Estimated by a model fitted to DFT

A vacant Hf site next to an extra, interstitial O atom in monoclinic HfO2 was studied in ML-HSE06 (remark: shallow levels aren't counted), where its -2/-4 level, VBM-referenced equals 2.47 eV.